Estimates, from a fitted model

# ML-estimated thermal conductivity [W/(m K)]; ML-estimated Debye temperature θ_D [kelvin]; ML-estimated bulk modulus [gigapascals]; ML-estimated highest phonon frequency [cm⁻¹]
RbYMo2O8: 2.61, 290, 51, 940
Cd0.96Be0.04Te: 2.80, 160, 42.6, 270
Sn3Cd3Al2P8: 4.37, 320, 72, 420
KDySe2: 2.72, 240, 39.9, 180
VRbTe3: 1.24, 130, 19.8, 280
La0.2Ce0.8Cr4P12: 5.7, 550, 116, 480
Sr1.14La0.001F1.86: 9.7, 340, 62, 280
Na11Si2Cl3O14: 1.43, 390, 40.3, 1000